Crystal & Space group & Theory & Remark & Highest-frequency Γ mode without LO–TO splitting [cm^-1] \\
\hline
trigonal PdCu$_{2}$Sb$_{2}$ & #164 & ML-r²SCAN & without LO-TO splitting & 184 \\
monoclinic Rb$_{3}$NaV$_{2}$O$_{7}$ & #12 & ML-r²SCAN & without LO-TO splitting & 932 \\
tetragonal PbGe$_{4}$Te$_{4}$Se & #83 & ML-r²SCAN & without LO-TO splitting & 181 \\
orthorhombic Ba$_{2}$Ca$_{2}$Al$_{2}$O$_{7}$ & #65 & ML-r²SCAN & without LO-TO splitting & 807 \\
monoclinic NbSbO$_{4}$ & #15 & ML-r2SCANh & without LO-TO splitting & 863 \\
hexagonal Ta$_{2}$C & #194 & ML-r²SCAN & without LO-TO splitting & 671 \\
rhombohedral Na$_{2}$SnGeI$_{3}$Cl$_{3}$ & #146 & ML-r2SCAN+rVV10 & without LO-TO splitting & 223 \\
monoclinic MnZn$_{6}$Si$_{2}$Ni$_{4}$Ag$_{3}$ & #4 & ML-r²SCAN & without LO-TO splitting & 347 \\
monoclinic Mg$_{2}$GeO$_{4}$ & #12 & ML-r²SCAN & without LO-TO splitting & 741 \\
rhombohedral Fe$_{3}$Bi$_{2}$ & #166 & ML-r²SCAN & without LO-TO splitting & 254 \\
monoclinic BaSr$_{3}$Ga$_{4}$As$_{4}$O$_{4}$ & #7 & ML-r²SCAN & without LO-TO splitting & 627 \\
LiMoF6 & C2/m & ML-r2SCAN+U & without LO-TO splitting & 700 \\